The numbers that follow are not calculations or measurements: all are machine-learned estimates of what the specified method would give. Some random noise has been added.

We consider Cd at a site normally held by La directly beside the Co_i defect in LaAlO3 (R-3c), for which the ML-predicted HSE06 pair stabilization energy (energy saved by combining two neutral defects into a neutral complex) is 5.0 eV.
Property: dopant segregation energy; system: one Fe atom in an interstitial position at an interface site in the YC2 (relaxed from COD 1532420)/Si(110) stack (remark: an idealized interface); ML-predicted r2SCAN value: -1.7 eV.
Evaluating the defect binding energy (pair and separate parts all uncharged, positive means bound) for a defect pair in ZnS with a single F interstitial next to F substituting for S with ML-predicted HSE06 gives 4.7 eV.
Here the pair binding energy (energy of the isolated neutral defects minus that of the neutral pair) for substitutional Sn in the first coordination shell of Ta on the Ge sublattice in Ge (Fd-3m) is given by ML-predicted HSE06 as -0.1 eV.
For Te on the C sublattice and an extra Cl atom between lattice sites in adjacent positions in the diamond lattice, the neutral-state binding energy at the ML-predicted HSE06 level of theory is 3.6 eV.
For the interstitial trapping energy of the complex formed when one C atom in an interstitial position joins a cluster of one C substituted next to a vacancy in silicon (remark: all defects neutral), ML-predicted HSE06 yields 4.7 eV.
Question: For W at an interstitial site at the boundary between Ge(001) and a film of Ni2Ga3 (remark: an idealized interface), what is the interface segregation energy (referenced to the dopant inside the semiconductor, negative if the best interface site attracts it) in ML-predicted r2SCAN? Answer: -2.4 eV.
Modelling the first-neighbour pair formed by a single Si atom replacing La and one Au atom in place of a host Al atom in LaAlO3 (R-3c) with ML-predicted HSE06, one finds that the pairing energy (isolated neutral defects minus neutral pair, positive if bound) is about 3.8 eV.
For the segregation energy of a single Li interstitial in the interfacial region of Ti (hcp)/Si(110) (remark: an idealized interface), ML-predicted r2SCAN yields about -0.2 eV.
With the ML-predicted r2SCAN functional, the relaxed work of separation for W(110)/C-ended W2C(110) (ζ-Fe2N structure) with N at a dose of 9.4e14 cm^-2 between film and substrate (remark: not checked against measurements) works out to about 2.0 J/m².
Next is an interstitial Ru atom and Pd on the Ge sublattice side by side in SiGe, ordered as zinc blende (the real alloy is random), where ML-predicted HSE06 puts the complex binding energy (sum of the two neutral formation energies minus that of the neutral pair) at about 1.5 eV.
